Surrogate-model predictions

compound & functional & remark & ideal work of separation [J/m2] \\
\hline
Pm-3m ZrIr3(100) on Pbca ZnAs(010) & surrogate r²SCAN+rVV10 & this method failed a lab check: work of separation & 2.8 \\
hexagonal TaS$_2$ (0001) grown on cubic RbF (100) & surrogate r²SCAN+rVV10 & this method failed a lab check: work of separation & 0.3 \\
orthorhombic Nb$_2$B$_3$ (010) grown on monoclinic BaTi$_2$O$_5$ (001) & surrogate r²SCAN+rVV10 & this method failed a lab check: work of separation & 1.3 \\
tetragonal Sn (110) grown on orthorhombic Ti$_6$Ge$_5$ (010) & surrogate r²SCAN+rVV10 & - & 2.1 \\
TiN(001) on W5Si3(101) (W5Si3 structure) & surrogate r²SCAN+rVV10 & this method has passed no lab check, and failed one on pairs that react & 2.9 \\
Fm-3m Al(111) on Pcca BiGaO3(100) & surrogate r²SCAN+rVV10 & this method failed a lab check: work of separation & 1.9 \\
hexagonal Ti$_3$SiC$_2$ (0001) grown on cubic Ge (111) & surrogate r²SCAN+rVV10 & this method failed a lab check: work of separation & 3.4 \\
P-3m1 Ta2C(01-11) on P-3m1 MgO2H2(0001) & surrogate r²SCAN+rVV10 & this method failed a lab check: work of separation & 0.8 \\
cubic ScNi$_2$ (111) grown on rhombohedral Sb$_2$Te$_2$Se (0001) & surrogate r²SCAN+rVV10 & this method failed a lab check: work of separation & 2.1 \\
tetragonal HfSiO$_4$ (110) grown on rhombohedral CsICl$_2$ (10$\bar{1}$1) & surrogate r²SCAN+rVV10 & - & 0.7 \\
tetragonal AgGaS$_2$ (101) grown on cubic CsPbBr$_3$ (100) & surrogate r²SCAN+rVV10 & - & 0.4 \\
Fm-3m Au(111) on Pca21 ZrO2(110) & surrogate r²SCAN+rVV10 & this method failed a lab check: work of separation & 1 \\